formula, symmetry, system, method, remark, result
(0001)-oriented SbSnTe surface, R3̄m, -, ML-RPBE, -, adsorption energy of H by RPBE 1.06 eV
Pbca PdSe2(001) on Fd-3m C(100), -, -, ML-r²SCAN+rVV10 with HSE06 band edges, -, valence offset (film less substrate) 1.19 eV
Li3Be8SiP5, P-1, -, ML-r²SCAN, without LO-TO splitting, top optical phonon 638 cm⁻¹
ZnLu₂O₄, Fd3̄m, at 300 K, ML-r²SCAN, -, isotopically pure lattice thermal conductivity 10.2 W/(m K)
LiBa₂InTe₃, P3m1, -, ML-r²SCAN+rVV10, -, predicted band gap 1.37 eV
scheelite-type SrZnF₄(112)/orthorhombic Ag₂BaSnS₄(010), -, -, ML-r²SCAN+rVV10 with HSE06 band edges, -, valence offset (film less substrate) -5.00 eV
amorphous Hf₀.₃₂Ge₀.₂₉Te₀.₃₉, -, -, ML-r²SCAN, a learned potential made the glass, static dielectric constant 20.9
InₓGa₁₋ₓAs (x = 0.875)/InAs₁₋ₓPₓ (x = 0.625) heterojunction on a (001) InAs₀.₃₇₅P₀.₆₂₅ substrate, -, -, ML-HSE06 + SOC, this method failed a lab check, hole barrier from the first layer into the second 0.29 eV
"crystalline Pb₃WN₄/a-HfSiO₄ gate stack, with 2 O/nm² at the interface", -, -, ML-r²SCAN, a learned potential made the glass; this method failed a lab check, effective work function 4.66 eV
(100)-oriented BaSr₁₁ surface, C2, -, ML-r²SCAN, -, surface energy 0.34 J/m²
SiICl₂, P1̄, -, ML-r²SCAN, -, hole mass 4.0 m_e
monolayer MoSi₂N₄ in contact with Tl(101̄0), -, -, ML-r²SCAN+rVV10, -, unrelaxed work of separation 0.30 J/m²
CdAu₂GeSe₂S₂, C2, "Ta_Se, in the growth that favours it most", ML-r²SCAN+rVV10 with HSE06 band edges, further charges may be stable, formation energy with Fermi level in mid gap 4.84 eV
EuCdC, Pnma, "neutral v_Eu, Eu-rich", ML-r²SCAN, -, defect formation energy 2.69 eV
K₄Li₃Zn₄AgP₄O₁₆, P1̄, -, ML-r²SCAN, -, bulk modulus 54 GPa
K4AgBiTe, R3m, (01-12) surface, ML-r²SCAN+rVV10, -, surface energy 0.25 J/m²
(101̄1)-oriented Ni₃Sn₂Se₂ surface, R3̄m, -, ML-r²SCAN, -, surface energy 0.62 J/m²
Tl2TeS6, P321, -, ML-r²SCAN+rVV10, -, predicted band gap 0.87 eV
NdAc₃Be₄O₁₀, P1, at 300 K, ML-r²SCAN, -, isotopically pure lattice thermal conductivity 1.83 W/(m K)
trigonal CaMg₂As₂(0001) deposited on rhombohedral Sb₂Te₂Se(0001), -, -, ML-r²SCAN+rVV10, this method failed a lab check, work of separation 0.42 J/m²
CrTi₃Te₆, R3̄, -, "ML-r²SCAN, quasi-harmonic to first order", -, mean linear thermal expansion at 300 K by r2SCAN 16.3 10⁻⁶/K
Ba₃Sr/a-HfO₂ gate stack, -, -, ML-r²SCAN, a learned potential made the glass, unrelaxed work of separation 2.44 J/m²
Ta7IrGa2, P2/m, -, ML-r²SCAN, -, energy of formation -0.27 eV per atom
crystalline MnN/a-HfSiO₄ gate stack, -, -, ML-r²SCAN, a learned potential made the glass; this method failed a lab check, effective work function 4.45 eV
LaNiSn₂Pt₄, P4/nmm, -, ML-r²SCAN, -, bulk modulus 143 GPa
amorphous Zn₀.₆₅W₀.₂₂Ge₀.₁₃O₁.₅₇, -, -, ML-r²SCAN+rVV10, a learned potential made the glass, formation energy -1.84 eV/atom
GaNbO4, C2/m, (001) surface, an ML model of the study of adsorption in HSE06+D4 (starting from r²SCAN's structures), -, adsorption energy of H by HSE06+D4 0.58 eV
"α-Pt₂Si(100)/monoclinic Cu₂GeS₃(010) interface, lattice match 2", -, -, ML-r²SCAN+rVV10 with HSE06 band edges, this method failed a lab check, electron barrier 0.53 eV
Mg2Zn3TeS4, P1, "(110) surface, from the bulk band edges", ML-HSE06, -, ionization potential 6.35 eV
(112)-oriented LaSc₂Pd surface, P4/mmm, -, ML-r²SCAN, -, adsorption energy of H2O by r2SCAN -1.01 eV
"L21 Co₂MnAl(100) deposited on tetragonal Cr₅B₃(101), lattice match 2", -, -, ML-r²SCAN+rVV10, this method failed a lab check, work of separation 5.75 J/m²
monolayer GeS in contact with Re(101̄0), -, -, ML-r²SCAN+rVV10, -, unrelaxed work of separation 3.63 J/m²